Machine-learning estimates, not calculations

Compound & Symmetry & System & Method & Migration barrier [eV] \\
\hline
α-quartz germanium oxide & - & nitrogen interstitial migration, q = 0 & surrogate r²SCAN & 1.37 \\
ordered ferroelectric hafnium zirconate & - & chromium interstitial migration, q = 0 & ML-predicted r²SCAN & 1.97 \\
ZnO & P63mc & Ti migration by the vacancy mechanism, wurtzite, on Zn's site, paired with a vacancy of Zn, charge -2 & ML-predicted r²SCAN & 1.23 \\
3C-carborundum & - & vacancy-assisted diffusion of substitutional sulfur on carbon sites, q = -2 & ML-estimated HSE & 4.37 \\
garnet Y3Al5O12 & - & carbon interstitial migration, q = -2 & ML-estimated r²SCAN & 1.33 \\
zinc telluride & - & vanadium interstitial migration, q = +3 & surrogate r²SCAN & 1.27 \\
zinc-blende boron nitride & - & cobalt interstitial migration, q = +2 & ML-predicted HSE & 1.19 \\
polar orthorhombic hafnium dioxide & - & vacancy-assisted diffusion of substitutional nitrogen on oxygen sites, q = -1 & ML-estimated r²SCAN & 2.55 \\
Al2O3 & R-3c & K migration by the vacancy mechanism, corundum, on Al's site, paired with a vacancy of Al, charge -5 & estimated HSE & 2.61 \\
GaAs & F-43m & Pd migration by the interstitial mechanism, zinc-blende, charge 0 & ML-predicted r²SCAN & 0.39 \\
Si2N2O & Cmc21 & In migration by the interstitial mechanism, orthorhombic, charge +3 & ML-estimated r²SCAN & 0.93 \\
aluminium nitride & - & platinum interstitial migration, q = +2 & ML-predicted r²SCAN & 1.65 \\
Ge & Fd-3m & Cl migration by the interstitial mechanism, diamond-cubic, charge -1 & estimated r²SCAN & 1.11 \\
anatase titania & - & ruthenium interstitial migration, q = +1 & ML-estimated r²SCAN & 1.41 \\
gallium(III) nitride & - & silver interstitial migration, q = +1 & ML-HSE & 0.88 \\
wurtzite beryllia & - & ruthenium interstitial migration, q = +1 & surrogate r²SCAN & 1.58 \\
titanium mononitride & - & vacancy-assisted diffusion of substitutional palladium on nitrogen sites & ML-estimated r²SCAN & 3.41 \\
bixbyite indium sesquioxide & - & germanium interstitial migration, q = +4 & ML-estimated r²SCAN & 1.48 \\
cadmium(II) telluride & - & vacancy-assisted diffusion of substitutional sulfur on tellurium sites, q = +2 & ML-HSE & 1.15 \\
bixbyite yttrium(III) oxide & - & vanadium interstitial migration, q = 0 & ML-estimated r²SCAN & 1.71 \\
gallium(III) antimonide & - & vacancy-assisted diffusion of substitutional tantalum on gallium sites, q = +1 & ML-estimated r²SCAN & 1.77 \\
bixbyite scandium(III) oxide & - & vacancy-assisted diffusion of substitutional beryllium on scandium sites, q = -4 & estimated HSE & 2.12 \\
cuprite dicopper oxide & - & carbon interstitial migration, q = +4 & estimated HSE & 1.28 \\
fluorite-type calcium difluoride & - & silicon interstitial migration, q = +2 & ML-estimated r²SCAN & 1.43 \\